Machine-learning estimates, not calculations

crystal, case, theory, pair binding energy for a Fermi level at mid-gap [eV]
monoclinic HfO2, V_Hf-Cu_i complex, ML-predicted HSE06, 3.96